Estimated by a model fitted to DFT

TaN (10-11) (P-6m2) with a NiAs-type RhTe (10-10) overlayer / ML-predicted r2SCAN+rVV10 / work of separation 2.87 J m⁻²
fluorite-type NiSi2 (111) with a trigonal V6C5 (0001) overlayer / ML-predicted r2SCAN+rVV10 / work of separation 3.3 J m⁻²
tetragonal CuGaS2 (110) with a cubic ZrRu (110) overlayer / ML-predicted r2SCAN+rVV10 (remark: this method failed a lab check: work of separation) / work of separation 2.39 J m⁻²
trirutile MgSb2O6 (100) with a D8m V5Si3 (100) overlayer / ML-predicted r2SCAN+rVV10 (remark: this method failed a lab check: work of separation) / work of separation 3.97 J m⁻²
cubic Ba3SnO (110) with an orthorhombic V3B4 (001) overlayer / ML-predicted r2SCAN+rVV10 / work of separation 1.3 J m⁻²
β′-TaRu (110) with a cubic ZrRu (100) overlayer / ML-predicted r2SCAN+rVV10 / work of separation 5.27 J m⁻²
Cmcm YSi(001) on R-3m KErS2(0001) / ML-predicted r2SCAN+rVV10 (remark: this method failed a lab check: work of separation) / work of separation 0.26 J m⁻²
P63/m Nb3Se4(10-10) on I4/mmm WSi2(001) / ML-predicted r2SCAN+rVV10 / work of separation 1.98 J m⁻²
I41/amd Mo2N(100) on P4mm BaTiO3(210) / ML-predicted r2SCAN+rVV10 (remark: this method failed a lab check: work of separation) / work of separation 1.97 J m⁻²
monoclinic Pt3Si (11-1) with a hexagonal MoC (10-11) overlayer / ML-predicted r2SCAN+rVV10 / work of separation 3.81 J m⁻²
cubic ZrRh3 (111) with a monoclinic CoGe (100) overlayer / ML-predicted r2SCAN+rVV10 / work of separation 3.78 J m⁻²
P-62m TaN(11-20) on Fm-3m Pd(111) / ML-predicted r2SCAN+rVV10 / work of separation 2.45 J m⁻²